Estimates, from a fitted model

Table. ML-estimated forbidden gap [eV].
Rb2CuCl1.98Br0.02I2 = 1.53
Y2MoS6 = 1.65
InGaMgS4 = 3.23
NaAlSb2O7 = 4.36
KHgGe3O3N3 (P21/m) = 2.82
O8Pb5Se (P21/c) = 2.96
Li2SrSnO4 = 4.47
Cs2MoBr1.2Cl4.8 = 1.68
Si0.6Ge0.4O2 = 7.09
NaSm(SnS3)2 = 1.49
Ru0.4Os0.6O2 = 0.38
CuGa3Bi2Te2 = 0.40
K1.8Na0.2Mg2Cr3O12 = 2.41
Tl2Al2Se5 = 1.77
ScAl3B4O12 = 6.77
SrMg0.9Zn0.1SnSe4 = 2.02
Fe2S3 = 0.82
La0.4Bi1.6S3 = 0.88
Ba0.92Sr0.08HCl = 4.53
Mg(VN2)2 = 1.24
Bi0.98Lu0.02Fe3O6 = 2.03
Na4MgSi1.6Sn0.4Se6 = 2.59
CsAl0.5Ga0.5Te2 = 2.02
Na2Ge2Cd3O8 = 3.27
AlCrSe3 = 1.27
RbMg2InSe4 = 2.64
TaCo0.16Cu1.84AgS4 = 2.45
Cu1.001Al0.1Ga4.286Se8.613 = 1.78
PtAlBO4 = 2.91
Cs3Sm3Zn3Fe2Te12 = 0.87
Cs2.7K0.3Sb2I9 = 1.99
Br2O5 (P63/mmc) = 3.76